Estimates, from a fitted model

For each compound: ML-estimated highest phonon frequency [THz]; ML-estimated atomic volume [Å³]; ML-estimated thermal conductivity [W m⁻¹ K⁻¹]
K2CoMo2O8: 28 16.62 1.9
NaFePHO5: 65 10.41 3.8
MgNi2Ge2: 9.3 14.80 34
InAl2O5: 24 10.34 9
K3Mo2N9: 45 17.62 2.9
Sr6Mn5O16: 19 12.02 2.7
KFe3Te3: 7.9 24.8 1.4
ZnH4N0.8Br1.2O8: 77 10.98 1.1
Na2LiSc0.99Cr0.01F6: 17 12.08 2.7
BrCl6K: 12 28.9 0.74
Pb0.4Sn0.4In0.2Y0.1Te0.9: 4.4 32.1 0.46
R-3c Fe1.35Cr0.65O3: 20 10.13 9
ZrAsBr: 8.1 26.2 4.1
CaP6: 16 20.8 4.5
BFe2Pt2: 16 12.29 12
NiZr2N3: 19 11.18 13